Estimates for ideal, clean interfaces

## CaMg2As2 (10-11)/Ca2SiO4 (100)
surrogate r2SCAN+rVV10 results
interface separation energy: 1 J m⁻²

## BaSiF6 (11-20)/PbI2 (0001)
surrogate r2SCAN+rVV10 results
interface separation energy: 0.2 J m⁻²

## R-3m KNdTe2(0001) on Fm-3m Mg2Sn(111)
surrogate r2SCAN+rVV10 results
interface separation energy: 0.5 J m⁻²

## Na (110) in contact with MgF2 (100)
surrogate r2SCAN+rVV10 results
remark: this method failed a lab check: a work of adhesion's change between two substrates
work of interfacial separation per unit area: 0.4 J m⁻²

## Ca (110)/YB2 (10-11)
surrogate r2SCAN+rVV10 results
interface separation energy: 1.7 J m⁻²

## AuSn (0001)/Sr3As4 (010)
surrogate r2SCAN+rVV10 results
remark: this method failed a lab check: work of separation
interface separation energy: 1.3 J m⁻²

## Bi2O2Se (112)/LaCuO2 (11-20)
surrogate r2SCAN+rVV10 results
interface separation energy: 0.8 J m⁻²

## IrGe4 (0001)/YB12 (111)
surrogate r2SCAN+rVV10 results
interface separation energy: 3 J m⁻²

## P-3m1 Ag2F(10-10) on Ibam Ba2ZnAs2(110)
surrogate r2SCAN+rVV10 results
remark: this method failed a lab check: work of separation
interface separation energy: 1.6 J m⁻²

## Pm-3m ScPt(110) on Im-3m Mo(100)
surrogate r2SCAN+rVV10 results
interface separation energy: 3.6 J m⁻²

## P213 PtAl(111) on P-3m1 MgAl2C2(0001)
surrogate r2SCAN+rVV10 results
remark: this method failed a lab check: work of separation
interface separation energy: 2.4 J m⁻²

## Cu (001) in contact with PbF2 (111)
surrogate r2SCAN+rVV10 results
remark: this method failed a lab check: a work of adhesion's change between two substrates
work of interfacial separation per unit area: 0.7 J m⁻²

## Fm-3m ThSe(100) on P63mc AlN(10-10)
surrogate r2SCAN+rVV10 results
remark: this method failed a lab check: work of separation
interface separation energy: 1.5 J m⁻²

## ZrTe (11-20)/PrNbO4 (22-1)
surrogate r2SCAN+rVV10 results
remark: this method failed a lab check: work of separation
interface separation energy: 1.2 J m⁻²

## Ba (110) in contact with TaC (110)
surrogate r2SCAN+rVV10 results
remark: this method has passed no lab check, and failed one on pairs that react
work of interfacial separation per unit area: 2.6 J m⁻²

## TmAu (110)/Pb3O4 (100)
surrogate r2SCAN+rVV10 results
remark: this method failed a lab check: work of separation
interface separation energy: 3.2 J m⁻²

## Pd(001) on ZrC(110) (rock salt structure)
surrogate r2SCAN+rVV10 results
remark: this method has passed no lab check, and failed one on pairs that react
work of interfacial separation per unit area: 4.3 J m⁻²

## LiI (110)/BaPbO3 (121)
surrogate r2SCAN+rVV10 results
interface separation energy: 0.8 J m⁻²

## TiW (111) [bcc (111)]/CaZn2P2 (0001)
surrogate r2SCAN+rVV10 results
remark: this method failed a lab check: work of separation
interface separation energy: 2.9 J m⁻²

## Ta2Te3 (20-1)/RuO2 (101)
surrogate r2SCAN+rVV10 results
interface separation energy: 0.4 J m⁻²

## Sc5Ge3 (10-11)/tetragonal BaTiO3 (210)
surrogate r2SCAN+rVV10 results
remark: this method failed a lab check: work of separation
interface separation energy: 2.2 J m⁻²

## TiAl3 (001)/Cu2ZnGeS4 (001)
surrogate r2SCAN+rVV10 results
remark: this method failed a lab check: work of separation
interface separation energy: 2.2 J m⁻²

## TiC (100)/Ti3SiC2 (10-12)
surrogate r2SCAN+rVV10 results
interface separation energy: 3.3 J m⁻²

## CuAu (110)/hexagonal Co (10-10)
surrogate r2SCAN+rVV10 results
interface separation energy: 3.1 J m⁻²

## P2/c ScNbO4(110) on Fm-3m LiCl(100)
surrogate r2SCAN+rVV10 results
interface separation energy: 0.4 J m⁻²

## Ta2Se (001)/TiC (100)
surrogate r2SCAN+rVV10 results
interface separation energy: 0.5 J m⁻²

## YbPd (111)/CuGaS2 (101)
surrogate r2SCAN+rVV10 results
remark: this method failed a lab check: work of separation
interface separation energy: 2 J m⁻²

## YGe (111)/TiN (100)
surrogate r2SCAN+rVV10 results
interface separation energy: 1.1 J m⁻²

## YZn (100)/SrTiO3 (100)
surrogate r2SCAN+rVV10 results
remark: this method failed a lab check: work of separation
interface separation energy: 2.5 J m⁻²

## Ir (111)/CuInS2 (101)
surrogate r2SCAN+rVV10 results
remark: this method failed a lab check: work of separation
interface separation energy: 2 J m⁻²

## Nb3Pt (110)/RbTbS2 (10-14)
surrogate r2SCAN+rVV10 results
remark: this method failed a lab check: work of separation
interface separation energy: 1.7 J m⁻²

## Pb (100)/ZrMo2 (110)
surrogate r2SCAN+rVV10 results
interface separation energy: 2.5 J m⁻²